These calculated values have been blurred a little, so none is exact

Compound	Space group	Case	Method	Binding energy of the pair in charge state -1 [eV]
HfZrO4	Pc	La_Zr-Sr_Hf pair, an ordered alloy	approximate HSE06	-0.45